Surrogate-model predictions

When the nearest-neighbour configuration of Mn at an interstitial site and Sb substituting for Si in silicon is calculated with ML-predicted HSE06 (remark: shallow levels aren't counted), the E(+1/0) − E_VBM is 1.01 eV.
When a complex of Si replacing an As atom and a Sr atom occupying a B site in zinc-blende BAs is calculated with estimated HSE06 (remark: shallow levels aren't counted), the ε(-1/-2) referenced to the valence band edge is 1.7 eV.
When Ca on Zr's site next to In on Zr's site in monoclinic ZrO2 is calculated with ML-predicted HSE06 (remark: shallow levels aren't counted), the ε(0/-1) − E_V is 0.84 eV.
When Mg on Si's site next to W on C's site in 4H-SiC is calculated with estimated HSE06 (remark: shallow levels aren't counted), the transition level above valence band (+1/0) is 0.43 eV.
When Nb substituting for Ga next to the O monovacancy in β-Ga2O3 is calculated with ML-HSE06 (remark: shallow levels aren't counted), the transition level for +4/+2 relative to the VBM is 2.19 eV.
When the nearest-neighbour configuration of substitutional Sc on the Hf site and an extra K atom between lattice sites in m-HfO2 is calculated with surrogate HSE06 (remark: shallow levels aren't counted), the +1/0 ionization level above the VBM is 0.36 eV.
We ran estimated HSE06 on O on Zr's site next to interstitial Na in zircon, ZrSiO4 (remark: shallow levels aren't counted) and found that its transition level above valence band (+3/+2) is 0.36 eV.
We ran estimated HSE06 on Mn at an interstitial site immediately neighbouring the Cu_i defect in diamond (remark: shallow levels aren't counted) and found that its location of ε(+2/+1) above the valence band edge is 1.56 eV.
We ran estimated HSE06 on the F_O-N_i complex in α-Al2O3 (remark: shallow levels aren't counted) and found that its position of the +4/+3 level above the VBM is 0.01 eV.
When Cr at an interstitial site in the first coordination shell of the Na interstitial in sinoite (Si2N2O) is calculated with ML-HSE06 (remark: shallow levels aren't counted), the (+3/+2) level measured from the valence band maximum is 0.5 eV.
We ran ML-predicted HSE06 on the 1NN complex of the Sc_Si substitutional defect with a single Ga atom replacing O in α-quartz SiO2 (remark: shallow levels aren't counted) and found that its -1/-2 level relative to the VBM is 6.05 eV.
We ran estimated HSE06 on substitutional hafnium on the scandium sublattice paired with sulfur substituting for oxygen in bixbyite Sc2O3 (remark: shallow levels aren't counted) and found that its ε(+5/+3) above the valence band maximum is 1.02 eV.